Estimates from a network trained on simulations (not calculations)

Calculations on orthorhombic intermetallic Er6Ir2Sn (space group Immm) with ML-DFT (r2SCAN) yield an imaginary part of the interband dielectric function at 0.5 eV of 59.

Calculations on hexagonal intermetallic Sc3IrIn2Al3 (space group P-62m) with ML-DFT (r2SCAN) yield an imaginary part of the interband dielectric function at 0.5 eV of 31.8.

Calculations on tetragonal aluminum cobalt silicide AlCo35Si8 (space group P-421m) with ML-DFT (r2SCAN) yield an imaginary part of the interband dielectric function at 0.5 eV of 84.

With ML-DFT (r2SCAN), we obtain for monoclinic intermetallic Mg2RhAl (space group P21/m) an imaginary part of the interband dielectric function at 0.5 eV of 59.

Calculations on hexagonal molybdenum rhenium boride MoRe2B6 (space group P63/mmc) with ML-DFT (r2SCAN) yield an imaginary part of the interband dielectric function at 0.5 eV of 30.3.

With ML-DFT (r2SCAN), we obtain for rhombohedral niobium oxide Nb8O5 (space group R-3m) an imaginary part of the interband dielectric function at 0.5 eV of 55.

Calculations on V2FeIr (space group Fm-3m) with ML-DFT (r2SCAN) yield an imaginary part of the interband dielectric function at 0.5 eV of 89.

Calculations on tetragonal intermetallic Ta2RuRh (space group P4/mmm) with ML-DFT (r2SCAN) yield an imaginary part of the interband dielectric function at 0.5 eV of 49.

With ML-DFT (r2SCAN), we obtain for cubic intermetallic ScPd6Ga2 (space group Fm-3m) an imaginary part of the interband dielectric function at 0.5 eV of 47.

Calculations on monoclinic intermetallic Ag5Fe6 (space group C2/m) with ML-DFT (r2SCAN) yield an imaginary part of the interband dielectric function at 0.5 eV of 84.

Calculations on cubic hafnium rhodium carbide Hf2Rh6C (space group Fm-3m) with ML-DFT (r2SCAN) yield an imaginary part of the interband dielectric function at 0.5 eV of 35.8.

Calculations on Ca2CuPd3 (space group P63/mmc) with ML-DFT (r2SCAN) yield an imaginary part of the interband dielectric function at 0.5 eV of 47.

With ML-DFT (r2SCAN), we obtain for hexagonal zirconium lead phosphide Zr5Pb3P (space group P63/mcm) an imaginary part of the interband dielectric function at 0.5 eV of 44.6.

Calculations on orthorhombic Ag2 Ca1 La2 Sn2 Sr1 (space group Pmm2) with ML-DFT (r2SCAN) yield an imaginary part of the interband dielectric function at 0.5 eV of 25.5.

With ML-DFT (r2SCAN), we obtain for rhombohedral intermetallic InZn4Rh (space group R-3m) an imaginary part of the interband dielectric function at 0.5 eV of 39.7.

Calculations on Y10Sc3Bi5O18 (space group C2/m) with ML-DFT (r2SCAN) yield an imaginary part of the interband dielectric function at 0.5 eV of 2.21.

With ML-DFT (r2SCAN), we obtain for orthorhombic intermetallic NiPd5Zn2 (space group Pmmm) an imaginary part of the interband dielectric function at 0.5 eV of 77.

Calculations on Er2Fe2Ge2C (space group C2/m) with ML-DFT (r2SCAN) yield an imaginary part of the interband dielectric function at 0.5 eV of 37.2.

Calculations on tetragonal copper nickel palladium carbide Cu2NiPdC (space group P4/mmm) with ML-DFT (r2SCAN) yield an imaginary part of the interband dielectric function at 0.5 eV of 46.

Calculations on Ba9Sr2Zn36Sn5 (space group Cccm) with ML-DFT (r2SCAN) yield an imaginary part of the interband dielectric function at 0.5 eV of 83.

Calculations on orthorhombic strontium silver germanide SrAg4Ge2 (space group Cmmm) with ML-DFT (r2SCAN) yield an imaginary part of the interband dielectric function at 0.5 eV of 35.1.

With ML-DFT (r2SCAN), we obtain for hexagonal intermetallic LaPd3Al2 (space group P6/mmm) an imaginary part of the interband dielectric function at 0.5 eV of 45.3.

With ML-DFT (r2SCAN), we obtain for tetragonal Er2 Ga1 Si2 (space group P4/mbm) an imaginary part of the interband dielectric function at 0.5 eV of 32.9.

With ML-DFT (r2SCAN), we obtain for orthorhombic zirconium rhodium phosphide ZrRhP (space group Pnma) an imaginary part of the interband dielectric function at 0.5 eV of 23.3.